Values estimated by a neural network for real and hypothetical materials (not first-principles results).

| Formula | Symmetry | Functional | Remark | Result |
|---|---|---|---|---|
| Bi4TeS5 | Cm | ML-r2SCAN shifted to the HSE06 gap+SOC | - | estimated absorption threshold measured from the band-gap energy 0.10 eV |
| Hf4CsSe5 | C2/m | ML-r2SCAN | - | worst-axis resistivity scaling figure of merit ρ0 × λ 202 ×10⁻¹⁶ Ω m² |
| Sc4YSi3 | Pmm2 | ML-r2SCAN | - | elastic stiffness C44 55 GPa |
| Ti2PdNi2Zn | Cmcm | ML-r2SCAN | - | tensile modulus 146 GPa |
| SrMgAg4In2 | R-3m | ML-r2SCAN | - | energy of the lowest plasmon mode 9 eV |
| Cs2HBO2 | Cmc2_1 | ML-HSE06 | - | estimated band gap with SOC 5.2 eV |
| AuNiTe2 | Amm2 | ML-r2SCAN+rVV10 | - | width of the hyperbolic frequency range 0.00 eV |
| Zr5Ge3 on ZnO(0001) | - | ML-r2SCAN with HSE06 band edges | this method failed a lab check | EF − Ev at the interface 3.2 eV |
| Rh5Ir | Cmmm | ML-r2SCAN | - | total solar absorptance of an opaque surface 16 % |
| NiFe2GeC | Cmcm | ML-r2SCAN | - | tensile modulus 185 GPa |
| Sr2Sn2Bi3 | C2/m | ML-r2SCAN+rVV10 | - | Im ε_inter at ħω = 2 eV 19 |
| YBiO2Se | P3m1 | ML-r2SCAN | - | estimated derivative of the smallest direct gap with respect to ln V -2.7 eV |